CaPtSn4 [Pmma], (001) facet | ML-r2SCAN meta-GGA | E_ads(H) from r2SCAN 0.16 eV
N4ThTi4Zn [P4/mmm], (001) facet | an ML model of the study of adsorption in HSE06+D4 (starting from r2SCAN's structures) | energy change on hydrogen adsorption using the HSE06 hybrid functional with Grimme's D4 dispersion -0.64 eV
KNaLiAs [P21/m], (100) surface | ML-RPBE | DFT (RPBE) adsorption energy for S* -1.31 eV
Ga9ScY2 [P4/mmm], (102) facet | ML-RPBE | DFT (RPBE) adsorption energy for Cl* -1.65 eV
TiCrAs [P4/nmm], (001) surface | ML-RPBE | DFT (RPBE) adsorption energy for H* 0.32 eV
CuOsRh2 [P4/mmm], (001) facet | an ML model of the study of adsorption in HSE06 (starting from r2SCAN's structures) | ΔE_ads(CO) at the HSE06 level -1.86 eV
NbRe2Rh2TaW2 [Fm-3m], (110) facet | ML-RPBE | DFT (RPBE) adsorption energy for N* -1.72 eV
Bi4Mg5Nd [P-3m1], (20-21) facet | ML-RPBE | DFT (RPBE) adsorption energy for H* -0.11 eV